ML-r2SCAN with hybrid band edges gives 1L MoSe₂ covered by a-Ti₀.₆P₀.₄O₂.₂ (remark: a learned potential made the glass; this method failed a lab check) an electron barrier height of 0.19 eV.

ML-HSE predicts that C₃H₁₀N₁₀O (P1̄) has an estimated Eg of 4.81 eV.

ML-r²SCAN gives Cu₄PtSn₃Zn₂ (P4̄m2) a plasma energy ħω_p of 6.37 eV.

ML-r2SCAN+rVV10 with HSE06 band edges predicts that a Cu(111) coating on MgF₂(101) has an n-type SBH of 3.37 eV.

ML-r2SCAN+rVV10 gives a KF(100)/Ge(100) junction, coincidence cell 3 (remark: this method failed a lab check) an interface separation energy of 0.30 J m⁻².

ML-HSE06+SOC predicts that an In₀.₆₈₇₅Al₀.₃₁₂₅As/Al₀.₂₅Ga₀.₇₅As₀.₇₅Sb₀.₂₅ heterostructure, strained to InP (001) (remark: this method failed a lab check) has a conduction band offset ΔEc (positive if lower in In₀.₆₈₇₅Al₀.₃₁₂₅As) of 0.25 eV.

an ML model of the study of adsorption in HSE06+D4 (starting from r2SCAN's structures) gives Fe₂O₅Zr (130) (Cmcm) an E_ads(F) from HSE06+D4 of 0.74 eV.

ML-HSE predicts that BiK₃Mn₂O₆ (C2/m) has an estimated Eg of 2.54 eV.

ML-r²SCAN gives Ir₃RhSc₂ (I4/mcm) a shear modulus of elasticity of 102 GPa.

ML-r²SCAN gives Mg4Ag3Bi (R-3m) a shear modulus of elasticity of 17.4 GPa.

ML-r²SCAN predicts that the (112) surface of HoIr2P2 (I4/mmm) has a surface energy per unit area of 0.95 J m⁻².

ML-r²SCAN gives BeCa₃Li₂N₆Si₂ (C2/m) an average electron effective mass of 1.03 mₑ.

ML-r2SCAN+rVV10 predicts that amorphous Ga-Hf-Al-O (cation ratio Ga:Hf:Al = 51:33:16) (remark: a learned potential made the glass) has an energy of formation from the elements of -2.80 eV/atom.

ML-r2SCAN with HSE06's shift gives amorphous Ba-Al-Zr-Si-O (cation ratio Ba:Al:Zr:Si = 54:30:12:4) (remark: a learned potential made the glass; this method failed a lab check) an estimated optical band gap Eg from the Tauc plot of 4.94 eV.

ML-r²SCAN gives Mg and Rh on each other's sites in MgRh2Zn8 (C2/m) (charge: 0) an energy cost of swapping two nearby atoms of 0.69 eV.

ML-r²SCAN predicts that Cu₄HfIn (F4̄3m) has an estimated Eg of 0.00 eV.

ML-r2SCAN+rVV10 gives amorphous Zr33Si30Ni25La12 oxide (remark: a learned potential made the glass) a tensile modulus of 98 GPa.

ML-RPBE gives CdGeK₂Te₄ (102) (I4̄2m) a RPBE ΔE_ads(*H) of 0.64 eV.

ML-r²SCAN gives Y3ScAl8 (R3m) a formation enthalpy of -0.54 eV/atom.

an ML model of the study of adsorption in HSE06 (starting from r2SCAN's structures) gives MoO₆W₂ (110) (P4₂/mnm) a hybrid-DFT (HSE06) adsorption energy for *H of -0.67 eV.

ML-r2SCAN+rVV10 gives Ba₃O (Cmme) an estimated Eg of 0.00 eV.

ML-r2SCAN+rVV10 gives As₃B₃Lu₄Se₁₅ (P1̄) a mh* of 2.42 mₑ.

ML-r²SCAN gives CdO₄Zn₃ (P3m1) a static εr of 10.5.

ML-r2SCAN with HSE06 band edges gives the point defect F_O in BiNbO₄ (P1̄) (remark: further charges may be stable) a (+1/0) level relative to the valence band maximum of 3.24 eV.